Machine-learning estimates, not calculations

Within ML-predicted r2SCAN+rVV10, hexagonal CoSn(10-10) deposited on monoclinic Nb6C5(110) is found to have a work of separation (WoS) of 3.49 J/m^2.